Estimated by a model fitted to DFT

surrogate HSE06 predicts that the Cr_i defect as a nearest neighbour of the Cr interstitial in silicon (remark: shallow levels aren't counted) has a thermodynamic charge transition level (+2/+1) from the valence band of 0.51 eV.

ML-HSE06 predicts that the Mo_Hf-Si_Hf pair in HfO2 (Pca21) (remark: shallow levels aren't counted) has a ε(+4/+3) above the valence band maximum of 0.13 eV.

ML-predicted HSE06 predicts that a single Mg atom replacing C as a nearest neighbour of the N_i defect in 4H-SiC (remark: shallow levels aren't counted) has a +3/+2 thermodynamic level (from VBM) of 0.2 eV.

estimated HSE06 predicts that a V_Si vacancy beside nitrogen replacing an oxygen atom in α-quartz SiO2 (remark: shallow levels aren't counted) has a thermodynamic charge transition level (+1/0) from the valence band of 2.85 eV.

ML-HSE06 predicts that Ag in place of one Al atom paired with an Y atom occupying an Al site in alpha-Al2O3 (remark: shallow levels aren't counted) has a +2/+1 thermodynamic level (from VBM) of 0.14 eV.

ML-HSE06 predicts that a nearest-neighbor pair of an extra, interstitial H atom and Ga replacing an Al atom in w-AlN (remark: shallow levels aren't counted) has a transition level above valence band (+1/-1) of 3.28 eV.

ML-predicted HSE06 predicts that a complex of a vacancy left by a missing Zr atom and one Ni atom in an interstitial position at nearest-neighbour separation in monoclinic ZrO2 (remark: shallow levels aren't counted) has a 0/-1 charge-state transition energy above the VBM of 1.72 eV.

ML-predicted HSE06 predicts that the Sn_Ga-C_i pair in wurtzite GaN (P63mc) (remark: shallow levels aren't counted) has a +2/+1 level, VBM-referenced of 1.29 eV.

surrogate HSE06 predicts that the first-neighbour pair formed by Br substituting for As and the V_As defect in zinc-blende GaAs (remark: shallow levels aren't counted) has a thermodynamic +1/-1 level above the valence band of 1.18 eV.

ML-HSE06 gives Si at a site normally held by N as a nearest neighbour of Sn substituting for Si in β-Si3N4 (remark: shallow levels aren't counted) an energy of the +3/+2 transition above the valence band top of 1.05 eV.